Crystal, Space group, Functional, Remark, Result
YDy3Se6, R-3, ML-DD-RSH-CAM with spin-orbit coupling, 4f levels left out, estimated E_gap 3.21 eV
a-(SiO2)0.788(P2O5)0.188(Al2O3)0.024, -, ML-DFT-r2SCAN, a learned potential made the glass, dielectric constant κ (static) 4.14